BaSiSe₃ (space group Pnma), (100) surface by ML-DFT (r2SCAN) → surface energy per unit area 0.31 J m-2
Ba₂GaIrO₂ (space group P4/nmm), (100) surface by ML-DFT (r2SCAN) → surface energy per unit area 0.66 J m-2
K₂PdSn₄ (space group P4̄m2), (210) surface by ML-DFT (r2SCAN) → surface energy per unit area 0.34 J m-2
bismuth oxyfluoride (space group P2₁3), (100) surface by ML-r2SCAN+rVV10 → surface energy per unit area 0.50 J m-2